# Machine-learning estimates for possibly hypothetical materials

Tl3SnHfTe4Br (space group P21/c); ML-r2SCAN+rVV10; isotope-pure κph at T = 300 K, averaged over directions (BTE, r2SCAN) 0.38 W/(m K)
BaCu2O3 (space group Cmmm, no. 65); ML-r2SCAN+U; shear modulus G 44.9 GPa